Estimates for ideal, clean interfaces

According to ML-predicted r2SCAN+rVV10, cubic YSe(100)/rutile RuO₂(101) has a work per unit area to separate the interface into two free surfaces of 3.03 J m-2.